Properties predicted by machine learning for materials that may not exist:

We ran an ML model of the study of a defect (r2SCAN, against HSE06's band edges) on a nickel-on-titanium substitution in wurtzite-derived ZnTiN2 (remark: further charges may be stable) and found that its mid-gap defect formation energy in the most favourable chemical-potential limit is 3.3 eV.

When selenium in an interstitial position in Bi2Mo3O12 (P2_1/c, monoclinic) is calculated with an ML model of the study of a defect (r2SCAN, against HSE06's band edges, with one trapped carrier's self-interaction removed) (remark: further charges may be stable), the mid-gap defect formation energy in the most favourable chemical-potential limit is 1.7 eV.

We ran an ML model of the study of a defect (r2SCAN+rVV10, against HSE06's band edges) on hydrogen in an interstitial position in Hf2Ge2SbP3 (C2, monoclinic) (remark: further charges may be stable) and found that its mid-gap defect formation energy in the most favourable chemical-potential limit is 1.4 eV.

When a magnesium-on-copper substitution in CuFeSe2 (P-4m2, tetragonal) (growth conditions giving the lowest defect formation energy) is calculated with ML-r2SCAN+rVV10 with HSE06 band edges (remark: further charges may be stable), the formation energy with the Fermi level at midgap is 0.6 eV.

We ran ML-r2SCAN+rVV10 with HSE06 band edges on a lithium-on-sulfur antisite in LiAgBeAl2S5 (P2_1, monoclinic) (growth conditions giving the lowest defect formation energy) (remark: further charges may be stable) and found that its formation energy with the Fermi level at midgap is 2.9 eV.

When a carbon-on-calcium substitution in Ca3Ti2As6O22 (P-1, triclinic) (growth conditions giving the lowest defect formation energy) is calculated with ML-r2SCAN with HSE06 band edges (remark: further charges may be stable), the formation energy with the Fermi level at midgap is 2.5 eV.

When an indium-on-silicon substitution in Ba2Si3O8 (P2_1, monoclinic) (growth conditions giving the lowest defect formation energy) is calculated with ML-r2SCAN with HSE06 band edges (remark: further charges may be stable), the formation energy with the Fermi level at midgap is 1.4 eV.

When hydrogen in an interstitial position in Te2Se (P6_3mc, hexagonal) (growth conditions giving the lowest defect formation energy) is calculated with ML-r2SCAN+rVV10 with HSE06 band edges (remark: further charges may be stable), the formation energy with the Fermi level at midgap is 1.0 eV.